Surrogate-model predictions

[estimated r²SCAN+rVV10] XeF4(10-2) (P21/c) covered by FePt(001) (P4/mmm) (remark: this method failed a lab check: work of separation): separation work = 5.09 J/m²
[estimated r²SCAN+rVV10] BeTe(100) (F-43m) covered by ThTe(110) (Pm-3m) (remark: this method failed a lab check: work of separation): separation work = 1.25 J/m²
[estimated r²SCAN+rVV10] LaNi2(110) (Fd-3m) covered by Cu(110) (Fm-3m): separation work = 3.56 J/m²
[estimated r²SCAN+rVV10] Pnma SrNbO3(100) on Pnma GdScO3(100) (remark: this method failed a lab check: work of separation): separation work = 3.29 J/m²
[estimated r²SCAN+rVV10] P63/mmc Ti2GaC(0001) on Cmcm BaPd(010): separation work = 2.05 J/m²
[estimated r²SCAN+rVV10] BaTe2(112) (I4/mcm) covered by Se(10-10) (P3121): separation work = 0.41 J/m²
[estimated r²SCAN+rVV10] W(110) (Im-3m) covered by CoSi2(111) (Fm-3m): separation work = 4.49 J/m²
[estimated r²SCAN+rVV10] MgGeN2(010) (Pna21) covered by HfO2(100) (P42/nmc): separation work = 1.95 J/m²
[estimated r²SCAN+rVV10] RbLuSe2(0001) (R-3m) covered by Zr5Si3(0001) (P63/mcm) (remark: this method failed a lab check: work of separation): separation work = 0.81 J/m²
[estimated r²SCAN+rVV10] Na3As(10-10) (P63/mmc) covered by GeTe(11-20) (R3m): separation work = 0.62 J/m²
[estimated r²SCAN+rVV10] YSF(0001) (P63/mmc) covered by Co2Si(101) (Pnma) (remark: this method failed a lab check: work of separation): separation work = 0.94 J/m²
[estimated r²SCAN+rVV10] CaAgAs(0001) (P-62m) covered by MgCl2(0001) (P-3m1): separation work = 0.27 J/m²
[estimated r²SCAN+rVV10] Cr3C(010) (Pnma) covered by MoSi2(110) (I4/mmm): separation work = 5.33 J/m²
[estimated r²SCAN+rVV10] NiAl(110) in contact with Pt-terminated PtCoO2(0001) (remark: this method has passed no lab check, and failed one on pairs that react): ideal work of separation (W_sep) = 5.41 J/m²
[estimated r²SCAN+rVV10] BaTiO3(100) (Amm2) covered by AcH2(110) (Fm-3m) (remark: this method failed a lab check: work of separation): separation work = 2.25 J/m²
[estimated r²SCAN+rVV10] CuZn(110) on PbWO4(001) (scheelite structure) (remark: this method failed a lab check: a work of adhesion's change between two substrates): ideal work of separation (W_sep) = 0.53 J/m²
[estimated r²SCAN+rVV10] Pt(001) in contact with TaN-terminated Ta2N(11−21) (remark: this method has passed no lab check, and failed one on pairs that react): ideal work of separation (W_sep) = 5.37 J/m²
[estimated r²SCAN+rVV10] Sc(0001) in contact with BiOCl(001) (remark: this method failed a lab check: a work of adhesion's change between two substrates): ideal work of separation (W_sep) = 1.69 J/m²
[estimated r²SCAN+rVV10] MgTiO3(01-12) (R-3) covered by Ti(10-11) (P63/mmc) (remark: this method failed a lab check: work of separation): separation work = 2.59 J/m²
[estimated r²SCAN+rVV10] TmTl(111) (Pm-3m) covered by Ag(100) (Fm-3m): separation work = 1.91 J/m²
[estimated r²SCAN+rVV10] MnF2(110) (P42/mnm) covered by V(100) (Im-3m) (remark: this method failed a lab check: work of separation): separation work = 2.02 J/m²
[estimated r²SCAN+rVV10] Bi2Se3(0001) (R-3m) covered by Li2Se(110) (Fm-3m): separation work = 0.24 J/m²
[estimated r²SCAN+rVV10] Cs2PbCl6(110) (Fm-3m) covered by ScNbO4(110) (P2/c): separation work = 0.34 J/m²
[estimated r²SCAN+rVV10] Cmcm ScGe2(010) on Pnma GeSe(100) (remark: this method failed a lab check: work of separation): separation work = 1.47 J/m²